Estimated by a model fitted to DFT

{"compound": "tetragonal rutile SnO2", "system": "P on O's site next to interstitial N", "method": "estimated HSE06", "remark": "shallow levels aren't counted", "+5/+4 thermodynamic level (from VBM) [eV]": 0.33}
{"compound": "bixbyite Y2O3", "system": "Na on the Y sublattice paired with the Zr_Y substitutional defect at nearest-neighbour distance", "method": "surrogate HSE06", "remark": "shallow levels aren't counted", "position of the 0/-1 level above the VBM [eV]": 0.82}
{"compound": "beta-Si₃N₄", "system": "vanadium in an interstitial position adjacent to silicon-site aluminum", "method": "ML-HSE06 hybrid DFT", "Eb for neutral defects (energy cost of separating the pair) [eV]": 3.97}
{"compound": "Si", "system": "N_Si bound to a nearest-neighbour Si vacancy [+1], diamond-cubic", "method": "ML-predicted r2SCAN", "energy barrier for diffusion (excluding formation) [eV]": 2.81}
{"compound": "cubic Sc2O3", "space_group": "Ia-3", "system": "1NN complex of a single C atom replacing O with interstitial Be", "method": "ML-HSE06", "binding energy (positive if they attract) (C_O(-2) + Be_i(+2) → C_O–Be_i(0)) [eV]": 2.84}
{"compound": "cuprite Cu2O", "system": "Lu on Cu's site next to Mg on Cu's site", "method": "ML-predicted HSE06", "binding energy (positive if they attract) (Fermi level at the conduction band's bottom) [eV]": 0.15}
{"compound": "hexagonal BN", "system": "arsenic on the nitrogen site beside aluminum replacing a boron atom", "method": "ML-HSE06", "energy lowering upon pairing, Al_B(0) + As_N(+2) + h⁺ → Al_B–As_N(+3) [eV]": 1.66}
{"compound": "La2O3", "system": "P atom at an interstitial site in the +1 charge state, hexagonal", "method": "ML-estimated r2SCAN", "diffusion barrier [eV]": 1.33}
{"compound": "In2O3", "space_group": "Ia-3", "system": "vacancy-mediated selenium diffusion, bixbyite, on O's site, paired with a vacancy of O, charge +2", "method": "estimated r2SCAN", "migration barrier [eV]": 2.35}
{"compound": "4H-SiC", "system": "empty Si lattice site directly beside a single In atom replacing C", "method": "ML-estimated HSE06", "binding energy in the neutral charge state [eV]": 4.87}
{"compound": "C", "space_group": "Fd-3m", "system": "Ti replacing a C atom next to a Co atom at an interstitial site", "method": "ML-HSE06", "fixed-charge binding energy for Ti_C(0) + Co_i(+1) → Ti_C–Co_i(+1) [eV]": 0.67}
{"compound": "LaAlO3", "space_group": "R-3c", "system": "B migration by the interstitial mechanism, rhombohedral, charge +1", "method": "ML-estimated r2SCAN", "energy barrier for diffusion (excluding formation) [eV]": 1.71}
{"compound": "zinc-blende SiGe", "system": "nearest-neighbor pair of a sodium atom at an interstitial site and a Sc_Ge substitution, an ordered alloy", "method": "estimated HSE06", "binding energy with the Fermi level at mid-gap [eV]": 0.57}
{"compound": "rock-salt MgO", "system": "Lu_Mg-Sb_Mg pair", "method": "ML-HSE06", "remark": "shallow levels aren't counted", "transition level above valence band (+2/0) [eV]": 4.94}
{"compound": "alpha-Al2O3", "system": "Si on Al's site next to interstitial Cu", "method": "ML-predicted HSE06", "remark": "shallow levels aren't counted", "transition level below conduction band (0/-2) [eV]": 0.89}
{"compound": "monoclinic HfO2", "space_group": "P21/c", "system": "C at an interstitial site adjacent to the Te_O substitutional defect", "method": "ML-predicted HSE06", "binding energy of the complex formed via Te_O(+4) + C_i(+4) → Te_O–C_i(+8) [eV]": -2.12}